W2Ga2Al7 (space group C2/m), (10-1) surface | ML-r2SCAN | surface formation energy: 1.37 J m-2
Hf₇SnO₁₆ (1-31) surface (space group P-1) | ML-r2SCAN | surface formation energy: 1.34 J m-2
NiRuRhAl (110) surface (space group F-43m) | ML-r2SCAN | surface formation energy: 2.14 J m-2
WB2S4 (space group P-1), (100) surface | ML-r²SCAN+rVV10 | surface formation energy: 0.21 J m-2